Estimates, from a fitted model

# ML-estimated bulk modulus [GPa]; ML-estimated heat conductivity [W/mK]; ML-estimated Debye temperature [kelvin]
intermetallic Al2.75Pt1.25 is 140 87 320
Hf3Si1.8P1.2Ni2 is 180 13.9 380
calcium erbium chromium sulfide CaEr0.12Cr1.88S4 is 80 2.49 360
BaMnH9 is 27 2.24 350
SiTe6Ti3 is 39 1.09 190
lithium nitride Li24N136 is 18 2.91 340
In2WO6 (P321) is 180 6.8 430
strontium nitride Sr8N5 is 59 2.58 290
GeLa2O4Se (Pbcm) is 100 2.52 350
palladium silver sulfide PdAg2S2 is 69 0.67 170
calcium aluminum nitride Ca2AlN is 56 18.2 420
intermetallic YPd is 90 47.6 240
F6K2Nb2O3 is 34 1.25 290
magnesium palladium oxide MgPdO2 is 150 25.0 510
intermetallic In2Sc is 70 22.1 250
magnesium copper silicide Mg3Cu4Si4 is 90 42.4 460
neodymium tantalum chromium oxide NdTa5Cr2O17 is 170 2.02 460
gadolinium iridium phosphide GdIr2P2 is 180 10.6 280
C8DyHf10MnN5 is 230 12.8 480
HfZrNbCu (Im-3m) is 120 17.9 230
aluminum magnesium telluride Al2MgTe4 is 32 2.26 200
Mg4NbSb12 is 49 4.84 240
platinum carbide Pt2C5 is 150 32.6 350
intermetallic Sc3TaFe8 is 150 14.8 420
ordered S3.5Te0.5P is 16 1.68 200
intermetallic PrAlSn is 70 2.98 340
intermetallic LaSn2Pd is 80 16.0 230
AuC0.5O0.5N is 30 2.83 160
Se4TeY is 36 1.84 190
P3Rh2 is 180 13.4 480
copper phosphide Cu5P8 (I-43m) is 90 3.06 380
HO2Pb is 58 1.81 230